TiH$_2$ (101) grown on CaAgP (10$\bar{1}$0) by ML-r2SCAN+rVV10 (remark: this method failed a lab check) → separation work 1.6 J/m²
Sc$_3$SiB$_2$ (space group Pnma) by ML-r²SCAN → formation energy -0.6 eV per atom
film of IrGe on CdSe (000$\bar{1}$) by ML-r2SCAN with HSE06 band edges (remark: this method failed a lab check) → Φ$_{Bn}$ 0.1 eV
Ca$_3$WO$_6$ (10$\bar{1}$) grown on Si (110) by ML-r2SCAN+rVV10 with HSE06 band edges → hole barrier from Ca$_3$WO$_6$ into Si -3.7 eV
Pm-3m TbZn(111) on P-3m1 HfS2(0001) by ML-r2SCAN+rVV10 with HSE06 band edges (remark: this method failed a lab check; 4f levels left out) → Φ$_{Bn}$ 0.2 eV
C$_{16}$H$_{12}$ClNO$_2$S (space group Cc) by ML-r2SCAN+rVV10 → effective mass (holes) 11 m₀
SrMo2O5 (space group Pnma) by ML-r²SCAN → modulus of rigidity 63 GPa
Y$_2$Te$_3$(01$\bar{1}$2) surface (space group R$\bar{3}$c) by ML-RPBE → H adsorption energy (RPBE) 1.1 eV
Hg$_4$Ga$_4$SeS$_3$N$_4$ (space group Pmc2$_1$) by ML-r²SCAN → lattice contribution to the thermal conductivity at 300 K (directional average, single isotope per element, r2SCAN + BTE) 1.6 W/(m·K)
As$_{75}$Sn$_9$Te$_{16}$ glass by ML-r2SCAN+rVV10 (remark: a learned potential made the glass) → density 5.3 g/cc
MgCu13Si3Hg (space group F-43m) by ML-r²SCAN → estimated E$_{gap}$ 0.0 eV
As$_2$Te$_3$ (201) grown on Sb$_2$S$_3$ (100), fit 2 by ML-r2SCAN+rVV10 with HSE06 band edges → hole barrier from As$_2$Te$_3$ into Sb$_2$S$_3$ 0.7 eV
AuFrSe$_3$ (space group C2/m) by ML-HSE06 → ε$_∞$ 6.0
TcY$_2$O$_5$ (space group I4/m) by ML-r²SCAN → CBM effective mass 2.8 m₀
crystalline Mo$_3$WN$_4$–HfSiO$_4$ interface by ML-r²SCAN (remark: a learned potential made the glass; this method failed a lab check) → effective work function 4.5 eV
Pd (111)/LaOCl (001) stack by ML-r2SCAN+rVV10 with HSE06 band edges → Φ$_{Bn}$ 2.2 eV
film of NbPd$_3$ on In$_2$AsP (001) by ML-r2SCAN with HSE06 band edges (remark: this method failed a lab check) → Φ$_{Bn}$ 0.0 eV
CdLiRbSe$_2$ (space group I$\bar{4}$m2) by ML-r²SCAN → ion-clamped dielectric constant (r²SCAN) 4.7
amorphous Zn49Zr40Mo11 oxide by ML-r2SCAN+rVV10 (remark: a learned potential made the glass) → formation energy -2.7 eV per atom
Ga$_2$Ni$_2$CoGe (space group Ama2) by ML-PBEsol → electrical resistivity at 300 K 16 μΩ cm
Li (100) grown on TiPtGe (110) by ML-r2SCAN+rVV10 (remark: this method failed a lab check) → separation work 2.1 J/m²
film of Ag on α-Ga$_2$O$_3$ (0001) by ML-r2SCAN with HSE06 band edges (remark: this method failed a lab check) → Φ$_{Bn}$ 1.9 eV
Sc (0001)/monolayer antimonene junction by ML-r2SCAN+rVV10 → W$_{ad}$ (unrelaxed) 3.5 J/m²
CuMgCaH$_5$ (space group Ama2), temperature: 300 by ML-r²SCAN → lattice contribution to the thermal conductivity at 300 K (directional average, single isotope per element, r2SCAN + BTE) 4 W/(m·K)
TlB$_7$Te$_8$Se$_4$ (space group P1) by ML-r2SCAN+rVV10 → modulus of rigidity 24 GPa
GaIrTh(10$\bar{1}$0) surface (space group P$\bar{6}$2m) by ML-RPBE → CO adsorption energy (RPBE) -1.5 eV
K4(H2P2O7)2·H2O (space group C2/c), Pb on K's site, in the growth that favours it most by ML-r2SCAN with HSE06 band edges (remark: further charges may be stable) → defect formation energy with E$_F$ halfway between the VBM and CBM 0.8 eV
Ti$_3$PtS$_8$ (space group R$\bar{3}$m) by ML-r2SCAN+rVV10 → effective mass (holes) 0.7 m₀
Si$_{0.36}$B$_{0.34}$Na$_{0.3}$O$_{1.38}$ glass by ML-r2SCAN+rVV10 (remark: a learned potential made the glass) → density 2.2 g/cc
Al$_4$Zr$_4$Ni$_3$Nb(01$\bar{1}$4) surface (space group P$\bar{3}$m1) by ML-PBEsol → WF 4.1 eV
PdBa$_3$As$_4$ (space group Immm) by ML-r²SCAN → estimated E$_{gap}$ 0.0 eV
Ta$_2$O$_5$(001) surface (space group Pmmn) by ML-r²SCAN → VBM depth below vacuum 8.0 eV